Learned estimates of DFT results for materials that may not exist (not simulated directly).

ML-r2SCAN with HSE06 band edges predicts that YGa on diamond(110) (remark: this method failed a lab check) has an n-type Schottky barrier height of 4.18 eV.

ML-r2SCAN+rVV10 predicts that a film of Im3̄m K(110) on P4₂/nmc HfO₂(001) (remark: this method failed a lab check) has a work of separation of 0.55 J/m2.